Rough figures, taken from calculations and perturbed at random

1. monoclinic HfO2, carbon dopant on an oxygen site adjacent to a strontium dopant on a hafnium site (C_O–Sr_Hf): approximate hybrid DFT (HSE06) binding energy (positive if they attract) (C_O(+1) + Sr_Hf(-2) → C_O–Sr_Hf(-1)) 1.33 eV